{"compound": "YGe on CdTe(001)", "method": "ML-r2SCAN with HSE06 band edges", "remark": "this method failed a lab check", "electron injection barrier [eV]": 0.18}
{"compound": "RuZn3 on Cd2SeTe(110)", "method": "ML-r2SCAN with HSE06 band edges", "remark": "this method failed a lab check", "electron injection barrier [eV]": -0.11}
{"compound": "LaSi on AlN(000-1)", "method": "ML-r2SCAN with HSE06 band edges", "remark": "this method failed a lab check", "electron injection barrier [eV]": 2.71}
{"compound": "HfNi2Ga on Si(001)", "method": "ML-r2SCAN with HSE06 band edges", "remark": "this method failed a lab check", "electron injection barrier [eV]": 0.40}